Provenance: each value below was estimated by a machine-learned model emulating the named method, and none was calculated or measured. Some random noise has been added.

Turning to substitutional Sn on the Si site where a-Lu₀.₈Ti₀.₂O₁.₆ meets Si (001) (remark: an idealized interface; a learned potential made the glass), the ML-predicted r²SCAN segregation energy per atom (most stable interface position minus a position inside the semiconductor) amounts to 0.2 eV.
Result for interstitial vanadium at the interface between alpha-FeSi₂ (tetragonal) and Si (001) (remark: an idealized interface), ML-predicted r²SCAN level, interfacial dopant segregation energy: about -1.6 eV.
Note that the ML-predicted r²SCAN segregation energy (dopant energy at the best interface site minus that inside the semiconductor) for an interstitial Ta atom at the plane of contact between Er₅Si₃ and Si (001) (remark: an idealized interface) is -2.7 eV.
Using ML-predicted r²SCAN, we find that the interfacial dopant segregation energy for a single H interstitial located at the Si (001)/ErAs (rock salt) boundary (remark: an idealized interface) is about -1.6 eV.
